Q: What does ML-r2SCAN meta-GGA give for a SiO2(110) slab (I41md, no. 109)?
A: The estimated surface bandgap Eg is 4.02 eV.

Task: estimate the ML-r2SCAN+rVV10 result for an Ag2In2Te3O(001) slab (C2, no. 5).
Answer: estimated surface bandgap Eg 0.44 eV

Task: estimate the ML-r2SCAN meta-GGA result for a ZnBe4O5(210) slab (I-4, no. 82).
Answer: estimated surface bandgap Eg 4.64 eV

Q: What does ML-r2SCAN meta-GGA give for a ZnBeS2(110) slab (I-42d, no. 122)?
A: The estimated surface bandgap Eg is 3.46 eV.

Task: estimate the ML-r2SCAN+rVV10 result for a SnAsO3F(10-2) slab (P21/c, no. 14).
Answer: estimated surface bandgap Eg 3.31 eV

Q: What does ML-r2SCAN meta-GGA give for the (102) surface of Ca3Sn2As4 (P21/c)?
A: The estimated surface bandgap Eg is 0.77 eV.

Task: estimate the ML-r2SCAN meta-GGA result for a Cd3GeO5(101) slab (P4/nmm, no. 129).
Answer: estimated surface bandgap Eg 1.01 eV

Q: What does ML-r2SCAN+rVV10 give for a SnSe5(100) slab (C2/m, no. 12)?
A: The estimated surface bandgap Eg is 0.50 eV.

Q: What does ML-r2SCAN meta-GGA give for a SrHfGe2O7(100) slab (C2, no. 5)?
A: The estimated surface bandgap Eg is 3.52 eV.

Q: What does ML-r2SCAN meta-GGA give for an Y(TeO3)F(101) slab (Pnma, no. 62)?
A: The estimated surface bandgap Eg is 3.52 eV.

Q: What does ML-r2SCAN meta-GGA give for a ZnFeVO5(110) slab (C2/c, no. 15)?
A: The estimated surface bandgap Eg is 1.89 eV.

Q: What does ML-r2SCAN meta-GGA give for a CaSm2O4(100) slab (Pnma, no. 62) (remark: 4f levels left out)?
A: The estimated surface bandgap Eg is 3.22 eV.

Q: What does ML-r2SCAN meta-GGA give for a H3SrMnN3(21-34) slab (R-3, no. 148)?
A: The estimated surface bandgap Eg is 0.89 eV.

Q: What does ML-r2SCAN meta-GGA give for the (116) surface of IrGa2AsSe2 (I-4m2)?
A: The estimated surface bandgap Eg is 0.16 eV.

Q: What does ML-r2SCAN meta-GGA give for a Sr2BeTeO6(201) slab (C2/m, no. 12)?
A: The estimated surface bandgap Eg is 2.94 eV.

Q: What does ML-r2SCAN meta-GGA give for a LuMo4Te4Se4(100) slab (F-43m, no. 216)?
A: The estimated surface bandgap Eg is 0.26 eV.

Task: estimate the ML-r2SCAN meta-GGA result for the (010) surface of BeSnAsN (Cc).
Answer: estimated surface bandgap Eg 0.62 eV

Q: What does ML-r2SCAN meta-GGA give for a Cu2ZnSiTe2Se2(100) slab (Fmm2, no. 42)?
A: The estimated surface bandgap Eg is 0.32 eV.

Q: What does ML-r2SCAN+rVV10 give for a C14H10Li2O6(001) slab (P21/c, no. 14)?
A: The estimated surface bandgap Eg is 1.91 eV.

Q: What does ML-r2SCAN meta-GGA give for a Ba3As14(11-20) slab (R3m, no. 160)?
A: The estimated surface bandgap Eg is 1.10 eV.

Q: What does ML-r2SCAN meta-GGA give for a Zn2Ge3O8(100) slab (C2/m, no. 12)?
A: The estimated surface bandgap Eg is 2.96 eV.

Task: estimate the ML-r2SCAN+rVV10 result for an YSBr(010) slab (P21/c, no. 14).
Answer: estimated surface bandgap Eg 3.00 eV

Task: estimate the ML-r2SCAN meta-GGA result for the (10-10) surface of NaLiGe2N2 (P63/mmc).
Answer: estimated surface bandgap Eg 1.15 eV

Q: What does ML-r2SCAN+rVV10 give for a Ba5Fe4O11(100) slab (Pmn21, no. 31)?
A: The estimated surface bandgap Eg is 2.05 eV.